Machine-learning estimates, not calculations

{"formula": "β-Si3N4", "sg": "P63/m", "case": "Hf on Si's site next to Y on Si's site", "xc": "surrogate HSE06", "pair binding energy for (Hf_Si-Y_Si)• formed from Hf_Si× + Y_Si• (positive = bound) [eV]": 0.39}
{"formula": "m-zirconium(IV) oxide", "case": "Hf_Zr–In_Zr complex", "xc": "ML-predicted HSE06", "pair binding energy for neutral defects (positive = bound) [eV]": -0.02}
{"formula": "wurtzite gallium mononitride", "case": "Si_Ga–V_Ga complex", "xc": "ML-HSE06", "pair binding energy for (Si_Ga-V_Ga)′′ formed from Si_Ga• + V_Ga′′′ (positive = bound) [eV]": 1.57}
{"formula": "bixbyite yttrium sesquioxide", "case": "Sn_Y–Oᵢ complex", "xc": "ML-predicted HSE06", "pair binding energy for (Sn_Y-Oᵢ)•• formed from Sn_Y• + Oᵢ• (positive = bound) [eV]": -0.06}
{"formula": "low quartz (silicon(IV) oxide)", "case": "Hf_Si–Sr_Si complex", "xc": "ML-HSE06", "pair binding energy for (Hf_Si-Sr_Si)•• formed from Hf_Si× + Sr_Si•• (positive = bound) [eV]": 0.74}
{"formula": "ordered Hf₀.₅Zr₀.₅O₂", "sg": "Pc, No. 7", "case": "Be_Zr–Te_O complex, ordered alloy", "xc": "ML-estimated HSE06", "pair binding energy for Fermi level at the host's own trapped hole's level (positive = bound) [eV]": 4.06}
{"formula": "m-hafnium(IV) oxide", "case": "Ca_Hf–Nᵢ complex", "xc": "estimated HSE06", "pair binding energy for (Ca_Hf-Nᵢ)••• formed from Ca_Hf× + Nᵢ••• (positive = bound) [eV]": 1.04}
{"formula": "rhombohedral lanthanum aluminium oxide", "case": "Na_Al–Kᵢ complex", "xc": "estimated HSE06", "pair binding energy for p-type limit, E_F = E_v (positive = bound) [eV]": -0.02}
{"formula": "w-aluminium nitride", "case": "Ga_Al–Niᵢ complex", "xc": "ML-HSE06", "pair binding energy for n-type limit, E_F = E_c (positive = bound) [eV]": 0.26}
{"formula": "3C-carborundum", "case": "Mg_Si–Pd_Si complex", "xc": "ML-estimated HSE06", "pair binding energy for n-type limit, E_F = E_c (positive = bound) [eV]": -1.03}
{"formula": "C", "sg": "Fd-3m", "case": "O on C's site next to Pt on C's site", "xc": "ML-estimated HSE06", "pair binding energy for (O_C-Pt_C)• formed from O_C• + Pt_C× (positive = bound) [eV]": 3.84}
{"formula": "germanium-I", "case": "C_Ge–Zn_Ge complex", "xc": "estimated HSE06", "pair binding energy for (C_Ge-Zn_Ge)′′ formed from C_Ge× + Zn_Ge′′ (positive = bound) [eV]": 0.4}
{"formula": "alpha-aluminum(III) oxide", "sg": "R3̄c, No. 167", "case": "Hf_Al–Cᵢ complex", "xc": "estimated HSE06", "pair binding energy for (Hf_Al-Cᵢ)••• formed from Hf_Al• + Cᵢ•• (positive = bound) [eV]": -0.42}
{"formula": "antiferrodistortive strontium titanium trioxide", "case": "S_O–Si_Ti complex", "xc": "ML-estimated HSE06", "pair binding energy for neutral defects (positive = bound) [eV]": 0.23}
{"formula": "Si2N2O", "sg": "Cmc21", "case": "C on Si's site next to interstitial Co", "xc": "ML-estimated HSE06", "pair binding energy for (C_Si-Coᵢ)′′′ formed from C_Si′′ + Coᵢ′ (positive = bound) [eV]": 0.92}
{"formula": "zinc-blende GaAs", "sg": "F-43m", "case": "N on As's site next to Sc on Ga's site", "xc": "surrogate HSE06", "pair binding energy for neutral defects (positive = bound) [eV]": 0.54}
{"formula": "anatase (titanium(IV) oxide)", "case": "Cl_O–Nb_Ti complex", "xc": "estimated HSE06", "pair binding energy for (Cl_O-Nb_Ti)•••••••• formed from Cl_O••••••• + Nb_Ti• (positive = bound) [eV]": -0.72}
{"formula": "zinc-blende aluminium arsenide", "case": "Mg_Al–Zn_Al complex", "xc": "surrogate HSE06", "pair binding energy for neutral defects (positive = bound) [eV]": -0.08}
{"formula": "2H-tungsten(IV) selenide", "case": "Ta_W–Mnᵢ complex", "xc": "estimated HSE06", "pair binding energy for (Ta_W-Mnᵢ)•• formed from Ta_W′ + Mnᵢ••• (positive = bound) [eV]": 1.34}
{"formula": "wurtzite zinc monoxide", "case": "Cu_Zn–Nᵢ complex", "xc": "surrogate HSE06", "pair binding energy for (Cu_Zn-Nᵢ)× formed from Cu_Zn× + Nᵢ× (positive = bound) [eV]": 0.64}
{"formula": "monoclinic gallium sesquioxide", "case": "N_O–Sn_Ga complex", "xc": "ML-predicted HSE06", "pair binding energy for (N_O-Sn_Ga)× formed from N_O′ + Sn_Ga• (positive = bound) [eV]": 0.77}
{"formula": "cubic scandium sesquioxide", "sg": "Ia3̄, No. 206", "case": "Sr_Sc–Ti_Sc complex", "xc": "ML-HSE06", "pair binding energy for (Sr_Sc-Ti_Sc)′ formed from Sr_Sc′ + Ti_Sc× (positive = bound) [eV]": 0.18}
{"formula": "periclase (magnesium monoxide)", "case": "C_Mg–Y_Mg complex", "xc": "estimated HSE06", "pair binding energy for (C_Mg-Y_Mg)• formed from C_Mg× + Y_Mg• (positive = bound) [eV]": 0.73}
{"formula": "tetragonal germanium(IV) oxide", "case": "As_Ge–P_O complex", "xc": "ML-estimated HSE06", "pair binding energy for (As_Ge-P_O)× formed from As_Ge• + P_O′ (positive = bound) [eV]": 1.12}